Machine-learning estimates, not calculations

h-BN, nitrogen antisite on the boron site adjacent to a silicon-on-nitrogen substitution by ML-estimated hybrid DFT (HSE06) → binding energy (positive if they attract) (N_B(+2) + Si_N(+1) → N_B–Si_N(+3)) 2.48 eV
monoclinic HfO2 (space group P21/c, #14), carbon-on-oxygen substitution adjacent to a sodium interstitial by surrogate hybrid DFT (HSE06) (remark: shallow levels aren't counted) → transition level above valence band (+7/+5) 1.81 eV
ZnO, aluminum-on-zinc substitution adjacent to a carbon-on-oxygen substitution by estimated hybrid DFT (HSE06) (remark: shallow levels aren't counted) → transition level above valence band (+1/0) 1.19 eV
wurtzite BeO, magnesium-on-beryllium substitution adjacent to a nickel interstitial by ML-predicted hybrid DFT (HSE06) (remark: shallow levels aren't counted) → transition level above valence band (-2/-4) 9.52 eV